1. Na$_{2}$Ni$_{2}$SO$_{6}$ [P-3m1]: ML-r2SCAN+U effective mass of a hole (m*$_{h}$) 5.4 m0
2. YAgZnF$_{6}$ [P-31c]: ML-r²SCAN effective mass of a hole (m*$_{h}$) 8.1 m0
3. Al2(CN2)3 [C2/m]: ML-r²SCAN effective mass of a hole (m*$_{h}$) 1.44 m0
4. HgAu$_{2}$GeSeS$_{3}$ [Cm]: ML-r²SCAN effective mass of a hole (m*$_{h}$) 0.74 m0
5. KNaBr$_{2}$ [P4/nmm]: ML-r2SCAN+rVV10 effective mass of a hole (m*$_{h}$) 2.66 m0
6. K2Ni(SeO4)2·2H2O [P-1]: ML-r2SCAN+U effective mass of a hole (m*$_{h}$) 9.7 m0
7. N9H16O4 [I41/a]: ML-r2SCAN+rVV10 effective mass of a hole (m*$_{h}$) 14.6 m0
8. YGa7N8 [Cm]: ML-r²SCAN effective mass of a hole (m*$_{h}$) 2.34 m0
9. NaCuNbO$_{4}$ [Imma]: ML-r²SCAN effective mass of a hole (m*$_{h}$) 4.8 m0
10. Fr$_{4}$Cs$_{2}$Ca$_{9}$S$_{12}$O$_{48}$ [I-42m]: ML-r²SCAN effective mass of a hole (m*$_{h}$) 25.3 m0
11. Mn3SnO8 [P2]: ML-r²SCAN effective mass of a hole (m*$_{h}$) 4.0 m0
12. MgMn$_{7}$HgO$_{15}$ [C2/c]: ML-r2SCAN+U effective mass of a hole (m*$_{h}$) 6.0 m0
13. MgGaF3 [Pm-3m]: ML-r²SCAN effective mass of a hole (m*$_{h}$) 1.76 m0
14. Mn$_{2}$(CN$_{2}$)S$_{2}$ [C2/m]: ML-r2SCAN+rVV10 effective mass of a hole (m*$_{h}$) 1.14 m0
15. Mg$_{3}$CdTeSe$_{3}$ [P6$_{3}$/mmc]: ML-r2SCAN+rVV10 effective mass of a hole (m*$_{h}$) 0.76 m0
16. La$_{3}$IrO$_{6}$ [R-3]: ML-r²SCAN effective mass of a hole (m*$_{h}$) 7.0 m0
17. LiBaN [P2$_{1}$3]: ML-r2SCAN+rVV10 effective mass of a hole (m*$_{h}$) 2.52 m0
18. BaHf4(AsO4)6 [R-3]: ML-r²SCAN effective mass of a hole (m*$_{h}$) 22.4 m0
19. C$_{16}$H$_{8}$O$_{10}$Sc$_{2}$ [I4$_{1}$/a]: ML-r²SCAN effective mass of a hole (m*$_{h}$) 8.6 m0
20. TcBr3 [P63/mcm]: ML-r2SCAN+rVV10 effective mass of a hole (m*$_{h}$) 6.4 m0
21. Li$_{2}$Co$_{2}$(SO$_{4}$)$_{3}$ [Pbcn]: ML-r2SCAN+U effective mass of a hole (m*$_{h}$) 10.9 m0
22. Li2Ho3Mg5Sn5O30 [C2/c]: ML-r2SCAN+U effective mass of a hole (m*$_{h}$) 7.6 m0
23. Ce$_{2}$Hf$_{2}$O$_{5}$Se$_{2}$ [I4/mmm]: ML-r²SCAN effective mass of a hole (m*$_{h}$) 6.9 m0
24. Ba$_{2}$CaMgS$_{4}$ [Cmme]: ML-r²SCAN effective mass of a hole (m*$_{h}$) 1.03 m0